According to ML-r²SCAN shifted to the HSE06 gap, La3FeGaTe7 (No. 173) has an efficiency of an ideal solar cell 0.5 μm thick by direct absorption of 16.0 %.